formula; method; remark; gate threshold voltage shift [V]
amorphous SiO2/HfO2 with an oxide layer of 75% W and 25% Dy; ML-r²SCAN; "a learned potential made the glass; this method failed a lab check; the HfO2 is largely crystalline"; -0.201
a-SiO2/a-HfO2 heterostructure with a ternary oxide interlayer of 50 cation% Dy and 50 cation% Zr; ML-r²SCAN; "a learned potential made the glass; this method failed a lab check; the HfO2 is largely crystalline"; -0.233
amorphous SiO2–HfO2 dielectric stack whose Ho–Zr–O interlayer contains 10.9×10¹⁴ cations per square centimetre (50% Ho and 50% Zr); ML-r²SCAN; "a learned potential made the glass; this method failed a lab check; the HfO2 is largely crystalline"; -0.209
amorphous SiO2–HfO2 dielectric stack whose Sr–Ce–O interlayer contains 3.6×10¹⁴ cations per square centimetre (50% Sr and 50% Ce); ML-r²SCAN; "a learned potential made the glass; this method failed a lab check; the HfO2 is largely crystalline"; -0.727
a-SiO2/a-HfO2 heterostructure with a ternary oxide interlayer of 75 cation% Sc and 25 cation% Sr; ML-r²SCAN; "a learned potential made the glass; this method failed a lab check; the HfO2 is largely crystalline"; -0.453
a-SiO2/a-HfO2 heterostructure with a ternary oxide interlayer of 50 cation% In and 50 cation% V; ML-r²SCAN; "a learned potential made the glass; this method failed a lab check; the HfO2 is largely crystalline"; -0.144
amorphous SiO2/HfO2 with an oxide layer of 75% Al and 25% Yb; ML-r²SCAN; "a learned potential made the glass; this method failed a lab check; the HfO2 is largely crystalline"; 0.044
a-SiO2/a-HfO2 heterostructure with a ternary oxide interlayer of 50 cation% Al and 50 cation% Ho; ML-r²SCAN; "a learned potential made the glass; this method failed a lab check; the HfO2 is largely crystalline"; -0.152
amorphous SiO2/HfO2 with an oxide layer of 50% Eu and 50% Nd; ML-r²SCAN; "a learned potential made the glass; this method failed a lab check; the HfO2 is largely crystalline"; -0.509
amorphous SiO2/HfO2 with an oxide layer of 50% La and 50% P; ML-r²SCAN; "a learned potential made the glass; this method failed a lab check; the HfO2 is largely crystalline"; -0.490
amorphous SiO2/HfO2 with an oxide layer of 50% Yb and 50% Tm, at 10.9×10¹⁴ cations/cm²; ML-r²SCAN; "a learned potential made the glass; this method failed a lab check; the HfO2 is largely crystalline"; -0.271
a-SiO2/a-HfO2 heterostructure with a ternary oxide interlayer of 75 cation% In and 25 cation% Y; ML-r²SCAN; "a learned potential made the glass; this method failed a lab check; the HfO2 is largely crystalline"; -0.210
amorphous SiO2/HfO2 with an oxide layer of 50% Dy and 50% Ca, at 3.6×10¹⁴ cations/cm²; ML-r²SCAN; "a learned potential made the glass; this method failed a lab check; the HfO2 is largely crystalline"; -0.668
amorphous SiO2–HfO2 dielectric stack whose Ca–V–O interlayer contains 10.9×10¹⁴ cations per square centimetre (50% Ca and 50% V); ML-r²SCAN; "a learned potential made the glass; this method failed a lab check; the HfO2 is largely crystalline"; -0.462
amorphous SiO2/HfO2 with an oxide layer of B; ML-r²SCAN; "a learned potential made the glass; this method failed a lab check; the HfO2 is largely crystalline"; -0.140
amorphous SiO2/HfO2 with an oxide layer of 50% Dy and 50% Yb; ML-r²SCAN; "a learned potential made the glass; this method failed a lab check; the HfO2 is largely crystalline"; -0.339
amorphous SiO2/HfO2 with an oxide layer of 50% Be and 50% Nb, at 10.9×10¹⁴ cations/cm²; ML-r²SCAN; "a learned potential made the glass; this method failed a lab check; the HfO2 is largely crystalline"; -0.029
a-SiO2/a-HfO2 heterostructure with a ternary oxide interlayer of 75 cation% Dy and 25 cation% Sr; ML-r²SCAN; "a learned potential made the glass; this method failed a lab check; the HfO2 is largely crystalline"; -0.622
amorphous SiO2/HfO2 with an oxide layer of 50% Th and 50% Ti; ML-r²SCAN; "a learned potential made the glass; this method failed a lab check; the HfO2 is largely crystalline"; -0.218
amorphous SiO2/HfO2 with an oxide layer of Zr, at 10.9×10¹⁴ cations/cm²; ML-r²SCAN; "a learned potential made the glass; this method failed a lab check; the HfO2 is largely crystalline"; -0.091
a-SiO2/a-HfO2 heterostructure with a ternary oxide interlayer of 75 cation% W and 25 cation% P; ML-r²SCAN; "a learned potential made the glass; this method failed a lab check; the HfO2 is largely crystalline"; -0.269
amorphous SiO2/HfO2 with an oxide layer of 50% Ag and 50% Yb; ML-r²SCAN; "a learned potential made the glass; this method failed a lab check; the HfO2 is largely crystalline"; -0.792
a-SiO2/a-HfO2 heterostructure with a ternary oxide interlayer of 75 cation% Pr and 25 cation% Ge; ML-r²SCAN; "a learned potential made the glass; this method failed a lab check; the HfO2 is largely crystalline"; -0.486
a-SiO2/a-HfO2 heterostructure with a ternary oxide interlayer of 50 cation% Ta and 50 cation% P; ML-r²SCAN; "a learned potential made the glass; this method failed a lab check; the HfO2 is largely crystalline"; -0.409